Estimated by a model fitted to DFT

compound; theory; remark; work of separation [J/m2]
Pm-3n Cr3Si(111) on I41md TaP(101); ML-r2SCAN+rVV10; -; 4.4
I41md NbP(001) on I222 Ag2BaSnSe4(001); ML-r2SCAN+rVV10; this method failed a lab check: work of separation; 2.5
Pnnm RuSb2(110) on P42/mnm MgH2(110); ML-r2SCAN+rVV10; -; 0.5
Ibam Ba2ZnSb2(010) on P-421m BaS3(001); ML-r2SCAN+rVV10; -; 0.5
P-3m1 Sc2C(0001) on P63/m Nb3S4(11-20); ML-r2SCAN+rVV10; -; 2.5
Im-3m Ta(110) on P-3m1 Sc2C(01-11); ML-r2SCAN+rVV10; -; 3.2
P-3m1 Co2AlSi2(01-11) on Aem2 Bi2TeO5(100); ML-r2SCAN+rVV10; this method failed a lab check: work of separation; 0.9
Fm-3m Ir(100) on P42/mcm AgTaF6(110); ML-r2SCAN+rVV10; this method failed a lab check: work of separation; 1.1
Fm-3m ZrB12(110) on F-43m GaSb(110); ML-r2SCAN+rVV10; this method failed a lab check: work of separation; 1.8
C2/m Nb2Se(001) on P212121 Ag2SiO3(001); ML-r2SCAN+rVV10; this method failed a lab check: work of separation; 1.4
Pbcn FeAl3Si2(100) on Pm-3m RbCaF3(100); ML-r2SCAN+rVV10; this method failed a lab check: work of separation; 0.7
P4/mbm Ta3B2(100) on P-6m2 WC(10-10); ML-r2SCAN+rVV10; -; 5.3
P-6m2 TaN(10-10) on P63/mmc SrCuAs(10-12); ML-r2SCAN+rVV10; this method failed a lab check: work of separation; 1.2
I41/amd Sn(101) on Pm-3n Nb3Sn(110); ML-r2SCAN+rVV10; -; 3.5
P63/mmc Tc(0001) on I41/amd YSi2(001); ML-r2SCAN+rVV10; -; 3.9
P63/mmc Ti2InN(0001) on P4/mmm NbIr(100); ML-r2SCAN+rVV10; -; 5.5
P4/mmm Sr2Nb5O9(001) on Fm-3m LiCl(100); ML-r2SCAN+rVV10; this method failed a lab check: work of separation; 0.8
Pb(001) on BN(0001) (layered boron nitride structure); ML-r2SCAN+rVV10; this method failed its lab check; 0.3
P-3m1 BaMg2Bi2(0001) on I-42d MgGeAs2(110); ML-r2SCAN+rVV10; -; 0.7
P63/mmc WS2(0001) on Fdd2 PdF4(110); ML-r2SCAN+rVV10; -; 0.4
Pnnm CuSe2(010) on P21/m ZrS3(001); ML-r2SCAN+rVV10; this method failed a lab check: work of separation; 0.3
Fd-3m Fe3O4(100) on P4/nmm BiOI(001); ML-r2SCAN+rVV10; this method failed a lab check: work of separation; 0.5
Pnma MoGe2(001) on Pm-3m Pd3Sn(110); ML-r2SCAN+rVV10; -; 3.3
Pm-3m TbZn(100) on Fm-3m Pb(111); ML-r2SCAN+rVV10; -; 2
Pm-3m TiRe(100) on Pbcn Mo2C(010); ML-r2SCAN+rVV10; -; 5.6
Pm-3m MgAu(111) on F-43m GaP(111)B; ML-r2SCAN+rVV10; this method failed a lab check: work of separation; 1.8
Cmcm ScGe(111) on I4/m Ga2Te5(101); ML-r2SCAN+rVV10; this method failed a lab check: work of separation; 1
F-43m InP(100) on P4/nmm NdOBr(001); ML-r2SCAN+rVV10; -; 0.4
I4/m Ti5Se4(100) on I4/mcm Ir3Si(101); ML-r2SCAN+rVV10; -; 2.3
P63/mmc AlTi4N3(0001) on Fd-3m PrMg2(111); ML-r2SCAN+rVV10; -; 2.7
Pm-3m TmTl(110) on Ama2 Sr2SnS4(100); ML-r2SCAN+rVV10; this method failed a lab check: work of separation; 1.5
Fm-3m CaS(100) on F-43m CdTe(100); ML-r2SCAN+rVV10; -; 0.4